ML-r²SCAN+D4 predicts that HfZr2SiSn2Te12 (P-1, No. 2) has an average LTC at 300 K excluding isotope scattering, from r2SCAN Boltzmann transport calculations of 1.10 W/(m K).
ML-r²SCAN+rVV10 predicts that Lu6Y4Te15 (R-3c) has an average LTC at 300 K excluding isotope scattering, from r2SCAN Boltzmann transport calculations of 1.39 W/(m K).
ML-r²SCAN gives CaBeB2PdO6 (P-1, No. 2) an average LTC at 300 K excluding isotope scattering, from r2SCAN Boltzmann transport calculations of 8.1 W/(m K).
ML-r²SCAN predicts that copper ultraphosphate (P-1, No. 2) (300 K) has a phonon thermal conductivity of the isotopically pure crystal of 1.83 W/(m K).
ML-r²SCAN+U predicts that CeY2TeO8 (Cmmm, No. 65) (300 K) has a phonon thermal conductivity of the isotopically pure crystal of 9.4 W/(m K).
ML-r²SCAN predicts that Al3BeSbS7 (P63) (at 300 K) has a phonon thermal conductivity of the isotopically pure crystal of 2.72 W/(m K).
ML-r²SCAN predicts that C16H14Ag4I5N (Pc) (at 300 K) has a phonon thermal conductivity of the isotopically pure crystal of 0.58 W/(m K).
ML-r²SCAN gives Dy4O4(BO3)Cl (P21/c, No. 14) (300 K) a phonon thermal conductivity of the isotopically pure crystal of 2.04 W/(m K).
ML-r²SCAN gives silver chromium disulfide (P63/mmc, No. 194) (300 K) a phonon thermal conductivity of the isotopically pure crystal of 14.1 W/(m K).
ML-r²SCAN predicts that MgSiTeO6 (P312) (temperature: 300) has an average LTC at 300 K excluding isotope scattering, from r2SCAN Boltzmann transport calculations of 16.0 W/(m K).
ML-r²SCAN predicts that LaAcNb2O8 (I-4, No. 82) (300 K) has a phonon thermal conductivity of the isotopically pure crystal of 2.86 W/(m K).
ML-r²SCAN+U gives RbFe(SeO4)2 (P-3) (at 300 K) a phonon thermal conductivity of the isotopically pure crystal of 1.44 W/(m K).
ML-r²SCAN predicts that K6Co6C13S4O13 (Cmcm, No. 63) has an average LTC at 300 K excluding isotope scattering, from r2SCAN Boltzmann transport calculations of 0.84 W/(m K).
ML-r²SCAN+rVV10 gives Nd2NI2Cl (C2/m, No. 12) (300 K) a phonon thermal conductivity of the isotopically pure crystal of 1.89 W/(m K).
ML-r²SCAN predicts that Ba11Sr3HgTe7O33 (P1, No. 1) (300 K) has a phonon thermal conductivity of the isotopically pure crystal of 0.71 W/(m K).
ML-r²SCAN gives Lu4HfGe2O12 (C2/m, No. 12) (temperature: 300) an average LTC at 300 K excluding isotope scattering, from r2SCAN Boltzmann transport calculations of 12.9 W/(m K).
ML-r²SCAN gives RbTiIn4CuS9 (P21/m, No. 11) (300 K) a phonon thermal conductivity of the isotopically pure crystal of 0.99 W/(m K).
ML-r²SCAN predicts that Ba2NdTaO6 (I4/m) (at 300 K) has a phonon thermal conductivity of the isotopically pure crystal of 1.45 W/(m K).
ML-r²SCAN gives Zn2InPTe2 (Imm2, No. 44) an average LTC at 300 K excluding isotope scattering, from r2SCAN Boltzmann transport calculations of 11.6 W/(m K).
ML-r²SCAN predicts that H14RuC22O6 (Ibam) has an average LTC at 300 K excluding isotope scattering, from r2SCAN Boltzmann transport calculations of 2.23 W/(m K).
ML-r²SCAN predicts that CaIn10O16 (R3m, No. 160) has an average LTC at 300 K excluding isotope scattering, from r2SCAN Boltzmann transport calculations of 5.9 W/(m K).
ML-r²SCAN+rVV10 predicts that KLiNdScTe4 (P-1, No. 2) (300 K) has a phonon thermal conductivity of the isotopically pure crystal of 1.50 W/(m K).
ML-r²SCAN gives Li4IrO5 (P-1, No. 2) an average LTC at 300 K excluding isotope scattering, from r2SCAN Boltzmann transport calculations of 3.11 W/(m K).
ML-r²SCAN+rVV10 gives Ba3Sc2P4 (P21/c) an average LTC at 300 K excluding isotope scattering, from r2SCAN Boltzmann transport calculations of 1.68 W/(m K).
ML-r²SCAN+rVV10 gives Na2LaAcSe4 (P2/m, No. 10) an average LTC at 300 K excluding isotope scattering, from r2SCAN Boltzmann transport calculations of 1.91 W/(m K).
ML-r²SCAN predicts that BaAl4GeTe8 (C2, No. 5) (300 K) has a phonon thermal conductivity of the isotopically pure crystal of 0.54 W/(m K).
ML-r²SCAN+rVV10 predicts that Cd3Si2SnAs6 (Cccm, No. 66) (temperature: 300) has an average LTC at 300 K excluding isotope scattering, from r2SCAN Boltzmann transport calculations of 2.46 W/(m K).
ML-r²SCAN+rVV10 gives CsRbKBi (F-43m) an average LTC at 300 K excluding isotope scattering, from r2SCAN Boltzmann transport calculations of 0.50 W/(m K).
ML-r²SCAN gives NdGeNbO6 (P1, No. 1) an average LTC at 300 K excluding isotope scattering, from r2SCAN Boltzmann transport calculations of 3.5 W/(m K).
ML-r²SCAN gives Sr3CaSb4O12 (Cm, No. 8) (300 K) a phonon thermal conductivity of the isotopically pure crystal of 1.92 W/(m K).
ML-r²SCAN predicts that CaMnBeP2 (P21/c) (at 300 K) has a phonon thermal conductivity of the isotopically pure crystal of 7.2 W/(m K).
ML-r²SCAN predicts that SrIn2O4 (Cccm) has an average LTC at 300 K excluding isotope scattering, from r2SCAN Boltzmann transport calculations of 6.6 W/(m K).